These calculated values have been blurred a little, so none is exact.

Turning to Rh (111)/LiF (110) (remark: this method failed a lab check: a work of adhesion's change between two substrates), the approximate r2SCAN+rVV10 interfacial cleavage energy amounts to 0.3 J m-2.
The highest TS energy among impurity hops for C migration by the vacancy mechanism in Ga2O3 (C2/m, β-phase, on O's site, paired with a vacancy of O, charge 0), according to approximate r²SCAN, is about 1.65 eV.
For reference, the approximate HSE06 E$_{b}$ (isolated defects minus complex) for E$_{F}$ = E$_{v}$ + E$_{g}$/2 for the $\mathrm{Hf_{Si}}$-$\mathrm{V_{Si}}$ complex in low quartz (SiO$_{2}$) (remark: the host may rearrange around Hf_Si–v_Si(-1); Hf_Si–v_Si can rearrange into a lower defect) is 3.91 eV.
The short answer is that the approximate HSE06 E$_{b}$ (isolated defects minus complex) for neutral pair from neutral constituents for the $\mathrm{Be_{Si}}$-$\mathrm{Mg_{Si}}$ complex in 4H-SiC is about 1.2 eV.
Estimated ΔE$_{v}$ (bottom layer relative to the top layer) for a vertical MoSeS/WSeTe heterostructure of monolayers (remark: this method failed a lab check: barrier for holes) (approximate r2SCAN+rVV10 with HSE06 band edges): 1.97 eV.
What does approximate HSE06 + SOC give for the electron Schottky barrier shift Δφ$_{Bn}$ of the B-doped a-Ti$_{0.50}$(Si,Ge)0.50/Si$_{0.5}$Ge$_{0.5}$ contact (sample 4, dopant on Ge site 2 in plane 1, next to 2 Ti, 2 Ge and 2 Si)? 0.05 eV.
For reference, the approximate HSE06 highest TS energy among impurity hops for $\mathrm{V_{Si}}$-mediated $\mathrm{Te_{Si}}$ diffusion in SiC (No. 186, 4H, +1 charge state, unpaired electrons: 1) is about 4.83 eV.
In the approximate r2SCAN with HSE06 band edges description of Hf5Si3 on Si(001), with segregated Ti (remark: this method failed its lab check), the E$_{F}$ − E$_{v}$ at the interface is 1.0 eV.
At the approximate r²SCAN level, the transition level ε(+2/+3) measured from the VBM for the $\mathrm{N_{O}}$-$\mathrm{Si_{Sc}}$ complex in bixbyite Sc$_{2}$O$_{3}$ is 1.63 eV.
Approximate HSE06 | the $\mathrm{Sn_{Hf}}$-$\mathrm{V_{O}}$ complex in monoclinic HfO$_{2}$ | E$_{b}$ (isolated defects minus complex) for ($\mathrm{Sn_{Hf}}$–$\mathrm{V_{O}}$)$^{+2}$ formed from $\mathrm{Sn_{Hf}}^{0}$ + $\mathrm{V_{O}}^{+2}$ | 0.37 eV
